Machine-learning estimates, not calculations

surrogate HSE06 gives a selenium–hafnium defect pair (Se_O–Hf_Si) in alpha-quartz SiO2 (P3221) (remark: shallow levels aren't counted) a trap level Et − Ev (+/0) of 2.19 eV.

ML-estimated r2SCAN predicts that diffusion of oxygen-site fluorine via oxygen vacancies in bixbyite Sc2O3 (q = +3) has a migration barrier of 1.05 eV.

estimated r2SCAN gives vanadium migration by the interstitial mechanism in SnO2 (P42/mnm) (rutile, charge +5) a migration barrier of 0.64 eV.

estimated HSE06 gives a fluorine–chlorine defect pair (F_O–Cl_O) in anatase TiO2 a binding energy of the complex (Cl_O⁺ + F_O⁺ → (Cl_O–F_O)²⁺, positive means attraction) of -0.01 eV.

estimated HSE06 predicts that S migration by the interstitial mechanism in SiGe (F-43m) (ordered zinc-blende, charge +2) has a migration barrier of 1.45 eV.

ML-predicted HSE06 gives a zirconium–zinc defect pair (Zr_Hf–Zn_Si) in hafnon (HfSiO4) a binding energy of the complex (EF = Ev + Eg/2, positive means attraction) of 0.19 eV.

ML-estimated HSE06 predicts that Hf on Zr's site next to interstitial C in monoclinic ZrO2 (P21/c) has a binding energy of the complex (Hf_Zr⁰ + C_i⁻ → (Hf_Zr–C_i)⁻, positive means attraction) of 0.04 eV.

ML-HSE06 predicts that a defect pair of the vanadium interstitial and boron at a substitutional site in cubic diamond (C) has a binding energy of the complex (B_C⁻ + vanadium_i⁺ → (B_C–vanadium_i)⁰, positive means attraction) of 1.53 eV.